Estimated by a model fitted to DFT

c-Si, ruthenium on the silicon site next to a nitrogen interstitial by estimated HSE06 => charge-conserving binding energy for Ru_Si(0) + N_i(0) → Ru_Si–N_i(0) 1.57 eV
m-HfO2, S on O's site next to Y on Hf's site by ML-HSE06 => pair binding energy (S_O(+2) + Y_Hf(-1) → S_O–Y_Hf(+1)) 0.74 eV
HfZrO4 (Pc), Re occupying one Hf site directly beside the Ti_Hf substitutional defect, an ordered alloy by ML-HSE06 => binding energy of the +1 complex 0.11 eV
diamond-cubic Ge (Fd-3m), complex of one Te atom in place of a host Ge atom and P at a site normally held by Ge at nearest-neighbour separation by surrogate HSE06 => binding energy (positive if they attract) (P_Ge(+1) + Te_Ge(+2) + e⁻ → P_Ge–Te_Ge(+2)) -0.26 eV
wurtzite BeO, N on O's site next to Zn on Be's site by ML-estimated HSE06 => neutral complex dissociation energy 0.57 eV
zinc-blende InP, first-neighbour pair formed by O on the P sublattice and one As atom in place of a host P atom by ML-predicted HSE06 => binding energy associated with As_P(0) + O_P(0) → As_P–O_P(0) 0.11 eV
α-quartz SiO2, one Ga atom in place of a host O atom with Fe occupying one Si site as its nearest neighbour by ML-estimated HSE06 => stabilization energy of the pair in Fe_Si(0) + Ga_O(+2) → Fe_Si–Ga_O(+2) 3.98 eV
wurtzite ZnO (P63mc), C substituting for O with the Mn-on-Zn substitution as its nearest neighbour by ML-HSE06 => binding energy (positive if they attract) (C_O(+2) + Mn_Zn(+2) → C_O–Mn_Zn(+4)) 0.53 eV
fluorite CaF2, B_Ca-V_F complex by surrogate HSE06 => energy released by the reaction B_Ca(+1) + v_F(+1) → B_Ca–v_F(+2) 0.02 eV
hexagonal La2O3, C substituting for La next to a Cr interstitial by surrogate HSE06 => binding energy (positive if they attract) (C_La(-3) + Cr_i(0) → C_La–Cr_i(-3)) 2.86 eV
β-Ga2O3, Se atom occupying an O site next to Zn replacing a Ga atom by ML-HSE06 => binding energy with pair and constituents neutral 1.07 eV
zinc-blende GaP, Ni on Ga's site next to interstitial Cr by ML-estimated HSE06 => equilibrium binding energy at the conduction band's bottom 0.36 eV